Estimates, from a fitted model

Each compound, then its ML-estimated fundamental gap [eV]
Ba2SiSe4 is 3.0
Na10MgSb3As is 1.1
Y4SO7 is 4.3
Ag7Hg3Ge3AsS14 is 1.8
BaB2Se4 is 2.9
Rb6Ho21S34Cl is 2.4
CdSi0.4Ge0.6P2 is 2.0
Mg2As1.85P0.15O7 is 5.7
AsSeS is 1.9
Ba0.8Ca0.2ReH9 is 3.5
K2WSeO6 (space group No. 14) is 4.0
Eu2WO6 (space group Pca21) is 3.3
MnMoN2 is 1.0
Hg0.6Zn0.4O is 2.2
Cs3Sb2F0.09Br8.91 is 2.5
LiTbZn2O4 is 3.8